formula & space group & functional & reflectivity at 450 nm [%] \\
\hline
Co$_{2}$RuBe$_{3}$ & Pbam & ML-r²SCAN & 54.4 \\